Approximate values from a learned model for materials that may not exist (not calculations):

Calculations on amorphous oxygen (3.289 g/cm3) with ML-r2SCAN+rVV10 (remark: a learned potential made the glass) yield a formation energy of -0.33 eV/atom.